Surrogate-model predictions

Formula & Method & Work of separation [J/m²] \\
\hline
P-31m BaSb2O6(11-20) on R-3m Ba3P2O8(0001) & ML-predicted r2SCAN+rVV10 & 0.54 \\